Neural-network predictions for known or invented materials.

crystal & space group & case & functional & remark & result \\
\hline
Cs6AlSb3 & P21/m, #11 & - & ML-hybrid DFT (HSE06) & - & estimated band gap 1.2 eV \\
Tl3InTe6 & R3m, #160 & neutral V_Te, Te-rich growth conditions & ML-r2SCAN+rVV10 & - & formation enthalpy 0.7 eV \\
β-(InxGa1−x)2O3 (x = 0.125)/β-Al0.25In0.25Ga1.5O3 heterojunction, strained to β-AlGaO3 (010) & - & - & an ML model of a dielectric-dependent hybrid+SOC & this method failed a lab check & valence band offset (β-In0.25Ga1.75O3 relative to β-Al0.25In0.25Ga1.5O3) 0.0 eV \\
C17H15Cl3OS & P-1, #2 & - & ML-hybrid DFT (HSE06) & - & estimated band gap 3.9 eV \\
a-GeTeSe (atomic ratio Ge:Te:Se = 37:35:28) & - & - & ML-r2SCAN with HSE06's shift & a learned potential made the glass; this method failed a lab check & estimated Tauc gap 0.7 eV \\
interface between RhSc and a-ZrO2, with 2 interfacial O atoms per nm² & - & - & ML-DFT (r2SCAN) & a learned potential made the glass & work of separation with slabs frozen at the interface geometry 4.2 J/m² \\
CuScSnS3 & Pnma & - & ML-HSE06 with spin-orbit coupling where it matters, averaged at 300 K, over all directions & - & HSE06 mean hole effective mass m_h* 1.0 m_e \\
Cs4BaP6O18 & C2, #5 & - & ML-DFT (r2SCAN) & - & estimated band gap 5.8 eV \\